This document contains no calculations or measurements, only machine-learned estimates of what each named method would give. Some random noise has been added.

The entry for the interface between Bi(0001) and Mo-terminated SrMoO3(001) containing 6.4 atoms/nm² of sulfur (remark: this method has passed no lab check, and failed one on pairs that react) records the ML-estimated r2SCAN+rVV10 relaxed work of separation (impurity left on the energetically preferred surface) as 0.3 J/m2.
The relaxed work of adhesion that ML-estimated r2SCAN meta-GGA assigns to In(101) on MgF2(110) with sulfur at 5.1 atoms per nm² where the two meet (remark: not checked against measurements) is 0.6 J/m2.
Density functional theory with ML-estimated r2SCAN meta-GGA puts the film-substrate work of separation (including relaxation, with the impurity remaining on the surface where it is more stable) for the Tl(0001)/polar orthorhombic hafnia-structured HfO2(210) interface after the addition of fluorine impurities at 9.6e14 cm⁻² (remark: not checked against measurements) at 1.3 J/m2.
Going by ML-estimated r2SCAN+rVV10, the relaxed adhesion energy (work per area to split the interface, minimized over which surface keeps the impurity) for the interface between TiN(001) and Al-terminated Ti2AlC(0001) containing hydrogen at a dose of 7.2e14 cm^-2 (remark: this method has passed no lab check, and failed one on pairs that react) should be 1.32 J/m2.
If ML-estimated r2SCAN+rVV10 is used for the interface between Bi(0001) and MoSi2(101) containing 11.1 atoms of sulfur per square nanometre (remark: this method has passed no lab check, and failed one on pairs that react), the resulting work of separation after relaxation is 0.4 J/m2.
Note that the ML-estimated r2SCAN meta-GGA work of adhesion (energy per area to part the interface into relaxed surfaces, leaving the impurity where the energy is lower) for rock salt-structured TaN(110) coated with NiAl(110), with titanium at a coverage of 0.43 ML at the boundary (remark: not checked against measurements) is 3.31 J/m2.
Here the work of separation (relaxed, with the impurity staying on whichever surface gives the lower energy) for the Ir(111)/SrF2(110) boundary decorated with 8.5 atoms of manganese per square nanometre (remark: not checked against measurements) is given by ML-estimated r2SCAN meta-GGA as 1.1 J/m2.
ML-estimated r2SCAN+rVV10 predicts the work of separation (relaxed, with the impurity staying on whichever surface gives the lower energy) for the Pt(001)/IrO2(100) boundary decorated with titanium impurities at 9.4e14 cm⁻² (remark: this method has passed no lab check, and failed one on pairs that react) to be about 2.25 J/m2.
